Machine-learning estimates, not calculations

1. cubic ScSe(100) on a tetragonal MoO2(100) substrate: estimated r2SCAN+rVV10 work of interfacial separation 1.98 J/m^2
2. Ima2 Ba2In2O5(100) on Fm-3m NaBr(100): estimated r2SCAN+rVV10 work of interfacial separation 0.61 J/m^2
3. hexagonal Pt2Si3(0001) on an orthorhombic PdGe(111) substrate: estimated r2SCAN+rVV10 work of interfacial separation 2.44 J/m^2
4. cubic LaRh2(110) on a cubic Fe(110) substrate: estimated r2SCAN+rVV10 work of interfacial separation 3.49 J/m^2
5. Heusler Co2FeGa(100) on a tetragonal TaO2(110) substrate: estimated r2SCAN+rVV10 work of interfacial separation 2.08 J/m^2
6. cubic CsBr(100) on a rhombohedral RbIO3(11-20) substrate: estimated r2SCAN+rVV10 work of interfacial separation 0.28 J/m^2
7. orthorhombic Ni3B(010) on a trigonal MgBe2N2(0001) substrate: estimated r2SCAN+rVV10 (remark: this method failed a lab check: work of separation) work of interfacial separation 2.27 J/m^2
8. L12 HfIr3(111) on a monoclinic CuAl(10-1) substrate: estimated r2SCAN+rVV10 work of interfacial separation 4.25 J/m^2
9. TiSi2(111) (Fddd) on an orthorhombic BaPd(111) substrate: estimated r2SCAN+rVV10 work of interfacial separation 1.97 J/m^2
10. Fm-3m Pt(110) on I41/amd Mo2N(100): estimated r2SCAN+rVV10 work of interfacial separation 4.05 J/m^2
11. P63/mmc Zr(10-10) on Immm K2PtS2(001): estimated r2SCAN+rVV10 (remark: this method failed a lab check: work of separation) work of interfacial separation 0.85 J/m^2
12. defect chalcopyrite ZnIn2Te4(100) on a PbFCl-type BaHCl(001) substrate: estimated r2SCAN+rVV10 work of interfacial separation 0.21 J/m^2
13. F-43m HfPdSn(100) on I41/amd ZrSiO4(100): estimated r2SCAN+rVV10 work of interfacial separation 1.36 J/m^2
14. Fm-3m Al(110) on P-3m1 Co2AlSi2(0001): estimated r2SCAN+rVV10 work of interfacial separation 2.24 J/m^2
15. bcc V(110) on a rhombohedral TlBiTe2(10-14) substrate: estimated r2SCAN+rVV10 (remark: this method failed a lab check: work of separation) work of interfacial separation 2.5 J/m^2
16. P63/m Ba4Ta2O9(0001) on Immm Na2PtO2(011): estimated r2SCAN+rVV10 work of interfacial separation 0.87 J/m^2
17. α-Ti3AlC2(0001) on an orthorhombic ScSi(010) substrate: estimated r2SCAN+rVV10 work of interfacial separation 2.73 J/m^2
18. P4/mmm FeNi(001) on Ibam SiSe2(110): estimated r2SCAN+rVV10 (remark: this method failed a lab check: work of separation) work of interfacial separation 0.7 J/m^2
19. tetragonal Sn(110) on a MAX-phase Ti2AlN(0001) substrate: estimated r2SCAN+rVV10 work of interfacial separation 3.18 J/m^2
20. monoclinic Ni3Sn4(20-1) on a tetragonal CaHI(001) substrate: estimated r2SCAN+rVV10 (remark: this method failed a lab check: work of separation) work of interfacial separation 0.28 J/m^2
21. WC-type MoP(10-11) on a cubic ErNiSb(110) substrate: estimated r2SCAN+rVV10 (remark: this method failed a lab check: work of separation) work of interfacial separation 2.84 J/m^2
22. Fm-3m Cu(111) on R-3m NiBr2(0001): estimated r2SCAN+rVV10 (remark: this method failed a lab check: work of separation) work of interfacial separation 0.36 J/m^2
23. orthorhombic CsCuO(100) on a cubic SrF2(111) substrate: estimated r2SCAN+rVV10 work of interfacial separation 0.39 J/m^2
24. F-43m InSb(110) on P21/m HfSe3(001): estimated r2SCAN+rVV10 work of interfacial separation 0.23 J/m^2
25. Pmn21 TaIrTe4(001) on Fd-3m Bi2Ir2O7(111): estimated r2SCAN+rVV10 work of interfacial separation 0.95 J/m^2
26. CuPd(110) coating on CuAl2-type Ni2B(101): estimated r2SCAN+rVV10 (remark: this method has passed no lab check, and failed one on pairs that react) work of separation (WoS) 3.84 J/m^2
27. tetragonal Ni3P(101) on a rhombohedral MgTiO3(0001) substrate: estimated r2SCAN+rVV10 (remark: this method failed a lab check: work of separation) work of interfacial separation 1.14 J/m^2
28. F-43m ZnSe(100) on Pnma LaYO3(100): estimated r2SCAN+rVV10 work of interfacial separation 0.86 J/m^2
29. cubic TiN(100) on a cubic PtP2(100) substrate: estimated r2SCAN+rVV10 (remark: this method failed a lab check: work of separation) work of interfacial separation 2.25 J/m^2
30. orthorhombic Nb3B4(001) on an orthorhombic CaTiO3(100) substrate: estimated r2SCAN+rVV10 (remark: this method failed a lab check: work of separation) work of interfacial separation 2.55 J/m^2
31. cubic Cu3Au(111) on a trigonal NiTe2(0001) substrate: estimated r2SCAN+rVV10 work of interfacial separation 1.25 J/m^2
32. Pnma Ir3Si4(100) on Cmcm SrSn(001): estimated r2SCAN+rVV10 work of interfacial separation 1.81 J/m^2